At the ML-r2SCAN+rVV10 with HSE06 band edges level, SiSe2(110) deposited on AgAlTe2(101) shows a band offset VBM(SiSe2) − VBM(AgAlTe2) of -1.23 eV.
At the ML-r2SCAN+rVV10 with HSE06 band edges level, LuVO4(100) deposited on KYS2(10-14) shows a band offset VBM(LuVO4) − VBM(KYS2) of -2.75 eV.
At the ML-r2SCAN+rVV10 with HSE06 band edges level, InAs(110) deposited on tetragonal BaTiO3(210) shows a band offset VBM(InAs) − VBM(BaTiO3) of 2.47 eV.
According to ML-r2SCAN+rVV10 with HSE06 band edges, SrIn2O4(001) deposited on NaHoS2(0001) (remark: 4f levels left out) has a band offset VBM(SrIn2O4) − VBM(NaHoS2) of -1.81 eV.
According to ML-r2SCAN+rVV10 with HSE06 band edges, Sb2Te3(0001) deposited on polar orthorhombic ZrO2(110) has a band offset VBM(Sb2Te3) − VBM(ZrO2) of 2.22 eV.
According to ML-r2SCAN+rVV10 with HSE06 band edges, Sb2Se3(100) deposited on Ar(111) has a band offset VBM(Sb2Se3) − VBM(Ar) of 5.54 eV.
According to ML-r2SCAN+rVV10 with HSE06 band edges, KI(110) deposited on PbBr2(100) has a band offset VBM(KI) − VBM(PbBr2) of 0.63 eV.
At the ML-r2SCAN+rVV10 with HSE06 band edges level, Cmc21 Si2N2O(110) on Fm-3m SrSe(100) shows a band offset VBM(Si2N2O) − VBM(SrSe) of -1.33 eV.
At the ML-r2SCAN+rVV10 with HSE06 band edges level, HfO2(001) [Pbca] deposited on Y2Ge2O7(001) shows a band offset VBM(HfO2) − VBM(Y2Ge2O7) of 0.41 eV.
At the ML-r2SCAN+rVV10 with HSE06 band edges level, MgSe2(100) deposited on Sr3Ti2O7(001) shows a band offset VBM(MgSe2) − VBM(Sr3Ti2O7) of 0.34 eV.
At the ML-r2SCAN+rVV10 with HSE06 band edges level, CsH(111) deposited on ZrSiO4(100) shows a band offset VBM(CsH) − VBM(ZrSiO4) of 4.76 eV.
According to ML-r2SCAN+rVV10 with HSE06 band edges, Sb2S3(100) deposited on PtAs2(110) has a band offset VBM(Sb2S3) − VBM(PtAs2) of -0.70 eV.
According to ML-r2SCAN+rVV10 with HSE06 band edges, BaHCl(001) deposited on CaZrO3(100), fit 2 has a band offset VBM(BaHCl) − VBM(CaZrO3) of 1.14 eV.
According to ML-r2SCAN+rVV10 with HSE06 band edges, Sc2S3(001) deposited on rhombohedral As2Te3(0001) has a band offset VBM(Sc2S3) − VBM(As2Te3) of -0.69 eV.
According to ML-r2SCAN+rVV10 with HSE06 band edges, Ba3In2O6(001) deposited on cubic C(111) has a band offset VBM(Ba3In2O6) − VBM(C) of 0.19 eV.
At the ML-r2SCAN+rVV10 with HSE06 band edges level, ZrCoBi(110) deposited on monoclinic HfZrO4(001) [ferroelectric hafnia (100)] shows a band offset VBM(ZrCoBi) − VBM(HfZrO4) of 3.69 eV.
At the ML-r2SCAN+rVV10 with HSE06 band edges level, P-3m1 SrMg2Sb2(0001) on Cmc21 Cs2S3(110) shows a band offset VBM(SrMg2Sb2) − VBM(Cs2S3) of 1.06 eV.
According to ML-r2SCAN+rVV10 with HSE06 band edges, AlSb(111)A deposited on ScAlN2(110) [wurtzite (10-10)], fit 2 has a band offset VBM(AlSb) − VBM(ScAlN2) of 2.36 eV.
According to ML-r2SCAN+rVV10 with HSE06 band edges, C2/m In2Ge2O7(010) on Cm ScAl3N4(010) [wurtzite (11-20)] has a band offset VBM(In2Ge2O7) − VBM(ScAl3N4) of -1.70 eV.
At the ML-r2SCAN+rVV10 with HSE06 band edges level, hexagonal CuI(11-20) deposited on SrN6(011), fit 3 shows a band offset VBM(CuI) − VBM(SrN6) of 2.21 eV.
At the ML-r2SCAN+rVV10 with HSE06 band edges level, Fm-3m CaF2(110) on P-3m1 MgCl2(0001) shows a band offset VBM(CaF2) − VBM(MgCl2) of 0.15 eV.
According to ML-r2SCAN+rVV10 with HSE06 band edges, TiO2(101) [I41/amd] deposited on Zr2N2S(0001) has a band offset VBM(TiO2) − VBM(Zr2N2S) of -2.31 eV.
At the ML-r2SCAN+rVV10 with HSE06 band edges level, I-4 ZnAl2Te4(100) on Fm-3m HfO2(111) shows a band offset VBM(ZnAl2Te4) − VBM(HfO2) of 1.49 eV.
At the ML-r2SCAN+rVV10 with HSE06 band edges level, LaCuOS(001) deposited on GeSe(001) shows a band offset VBM(LaCuOS) − VBM(GeSe) of -0.01 eV.
At the ML-r2SCAN+rVV10 with HSE06 band edges level, R-3 NaBiO3(0001) on Fm-3m Li2Se(110) shows a band offset VBM(NaBiO3) − VBM(Li2Se) of -2.52 eV.
At the ML-r2SCAN+rVV10 with HSE06 band edges level, R-3m BaTiF6(11-20) on Fm-3m GeTe(110) shows a band offset VBM(BaTiF6) − VBM(GeTe) of -6.10 eV.
At the ML-r2SCAN+rVV10 with HSE06 band edges level, KCuO2(010) deposited on SiSe2(010) shows a band offset VBM(KCuO2) − VBM(SiSe2) of 1.08 eV.
According to ML-r2SCAN+rVV10 with HSE06 band edges, CaHI(001) deposited on Cu2O(110) has a band offset VBM(CaHI) − VBM(Cu2O) of -2.42 eV.
According to ML-r2SCAN+rVV10 with HSE06 band edges, Cs2HgO2(001) deposited on Ag2BaGeS4(001) has a band offset VBM(Cs2HgO2) − VBM(Ag2BaGeS4) of 0.63 eV.
According to ML-r2SCAN+rVV10 with HSE06 band edges, BeTe(100) deposited on Sr2TiO4(001), fit 2 has a band offset VBM(BeTe) − VBM(Sr2TiO4) of 2.94 eV.
At the ML-r2SCAN+rVV10 with HSE06 band edges level, SnF4(001) deposited on BaBiO3(10-1) shows a band offset VBM(SnF4) − VBM(BaBiO3) of -5.04 eV.
According to ML-r2SCAN+rVV10 with HSE06 band edges, ZnSe(110) deposited on cubic ZrO2(111) has a band offset VBM(ZnSe) − VBM(ZrO2) of 2.25 eV.